{"compound": "Ge7H14Br2O3", "space_group": "Pmn21", "method": "ML-r²SCAN+rVV10", "energy separation ΔE to the next valence band [eV]": 0.010}